Estimates, from a fitted model

Columns: ML-estimated linear thermal expansion coefficient [×10⁻⁶ K⁻¹]; ML-estimated volume per atom [Å^3]; ML-estimated Debye temperature [kelvins]; ML-estimated bulk modulus B [GPa]
Na1.3Li0.7O is 26.3 11.94 579 59
BaTl2GeS4 is 17.0 27.2 168 28.2
AgS8Ga5 is 8.3 21.5 287 48.5
ZrB0.096C0.864 is 7.0 13.34 670 208
TaCu3Te1.6S2.4 is 10.8 22.4 236 42.7
Mn4Au is 16.5 14.78 316 103
Zr2TlB is 8.6 18.67 287 108
Ba2LiInGe2 is 16.8 28.6 220 37.3
Fe2.1Ge0.9O4 is 8.6 10.67 489 158
B2GeO4 is 9.0 9.81 599 86
B5IO7 is 18.8 13.62 373 34.8
Sr3MgTa2O9 is 8.7 12.82 453 148
Se2I2O is 31.2 30.7 127 12.7
Ca3AlP3 is 12.7 23.2 404 57
MgPt2O5 is 6.8 11.15 399 185
hexagonal Al4SnC4 [P63mc, no. 186] is 7.5 12.57 622 151
NbO6SrV3 is 9.8 11.35 521 160
Pb0.86Cd0.14Te is 20.7 32.9 166 40.5
cubic Fe0.94Ni0.06 [Im-3m, no. 229] is 11.8 11.88 444 153
Co0.6Fe0.4Si2.33 is 8.8 13.01 654 164
Yb2Ti3H2CO8 is 10.4 10.79 470 139
Hg3O2 is 20.9 18.68 131 44.2
CsYb(TeO4)2 is 10.5 15.49 301 70
RbSrBr3 is 34.6 37.5 147 17.3
ZrCdF6 is 8.1 17.51 257 21.6
Sr3Mn2O7 is 11.7 12.54 481 138
Y4V2Ge4O19 is 5.6 12.21 497 147
Sb4F8O9 is 19.0 13.98 308 40.2
Fe4Hf3O12 is 7.2 11.22 494 186
CsGdNiF6 is 17.9 16.21 274 45.4
Fe2O0.636Ca0.0816Sr0.1224 is 12.9 12.25 379 133
orthorhombic LaFeS3 [Pnma, no. 62] is 13.9 20.5 296 75